Surrogate-model predictions

Formula & Method & Remark & Work of separation [J/m²] \\
\hline
C2/m Ni3Sn4(100) on Cmmm Nb5B6(010) & ML-r2SCAN+rVV10 & - & 4.17 \\
Ta(110) on NiGe(111) (MnP structure) & ML-r2SCAN+rVV10 & this method has passed no lab check, and failed one on pairs that react & 4.01 \\
TiIr3 (111)/SrPd5 (0001) junction & ML-r2SCAN+rVV10 & - & 4.35 \\
In (110)/Hf2Te (001) junction & ML-r2SCAN+rVV10 & - & 1.04 \\
TiB2 (10-11)/InAs (111)A junction & ML-r2SCAN+rVV10 & this method failed a lab check: work of separation & 1.47 \\
Fd-3m PrPt2(111) on Pm-3m PrCd(110) & ML-r2SCAN+rVV10 & - & 2.52 \\
Pm-3m TbZn(110) on P-62m TaN(11-20) & ML-r2SCAN+rVV10 & - & 2.91 \\
C2/m Ni3Sn4(100) on Fm-3m Th(100) & ML-r2SCAN+rVV10 & - & 3.37 \\
F-43m CdTe(110) on Pm-3m TlBr(110) & ML-r2SCAN+rVV10 & - & 0.27 \\
K (110)/LaRh2 (100) junction & ML-r2SCAN+rVV10 & - & 1.02 \\
VIr3 (100)/GaAs (100) junction & ML-r2SCAN+rVV10 & this method failed a lab check: work of separation & 3.67 \\
FeCo (110)/YB4 (100) junction & ML-r2SCAN+rVV10 & - & 2.55 \\
Zr3AlN (001)/YPt3 (111) junction & ML-r2SCAN+rVV10 & - & 3.73 \\
Mo3Si (111)/NbAs2 (20-1) junction & ML-r2SCAN+rVV10 & - & 3.3 \\
Ti2GaN (0001)/NiAl (110) junction & ML-r2SCAN+rVV10 & - & 4.39 \\
Nb (100)/Ni3Se2 (10-11) junction & ML-r2SCAN+rVV10 & - & 3.27 \\
Ta5Si3 (110)/Mo3Ge (110) junction & ML-r2SCAN+rVV10 & - & 5.25 \\
V3Sn (110)/LiZn (110) junction & ML-r2SCAN+rVV10 & - & 2.94 \\
Nb2B3 (010)/YNbO4 (22-1) junction & ML-r2SCAN+rVV10 & this method failed a lab check: work of separation & 2 \\
NdGa2 (0001)/La2O2S (0001) junction & ML-r2SCAN+rVV10 & this method failed a lab check: work of separation & 1.78 \\
YbPd (110)/BaS3 (001) junction & ML-r2SCAN+rVV10 & this method failed a lab check: work of separation & 2.56 \\
Hf (0001)/PaIr3 (111) junction & ML-r2SCAN+rVV10 & - & 4.9 \\
Ni2In3 (01-11)/Ca2Si (100) junction & ML-r2SCAN+rVV10 & this method failed a lab check: work of separation & 1.37 \\
Ta2C (0001)/RbTmO2 (10-11) junction & ML-r2SCAN+rVV10 & this method failed a lab check: work of separation & 0.84 \\
Pd (110)/Ge (100) junction & ML-r2SCAN+rVV10 & this method failed a lab check: work of separation & 4.25 \\
Pm-3m YB6(111) on P63/mmc Ti(0001) & ML-r2SCAN+rVV10 & - & 4.24 \\
hexagonal NbN (10-10)/BaS (100) junction & ML-r2SCAN+rVV10 & this method failed a lab check: work of separation & 0.65 \\
AlInN2 (100) [wurtzite (11-20)]/BiFeO3 (11-20) junction & ML-r2SCAN+rVV10 & - & 3.19 \\
Pm-3n W(110) on Pm-3m ScPd3(111) & ML-r2SCAN+rVV10 & - & 4.15 \\
Cu2CdSiS4 (010)/HfSe2 (0001) junction & ML-r2SCAN+rVV10 & - & 0.31 \\
Y2BiO2 (001)/TaIr3 (111) junction & ML-r2SCAN+rVV10 & - & 3.08 \\
Pd3Sn (110)/rhombohedral BaTiO3 (11-20) junction & ML-r2SCAN+rVV10 & this method failed a lab check: work of separation & 1.2 \\